Estimates for ideal, clean interfaces

With ML-predicted r2SCAN+rVV10, we obtain for HfTe2(0001) grown on Ti3AlC2(0001) a work of separation of 1.9 J/m2.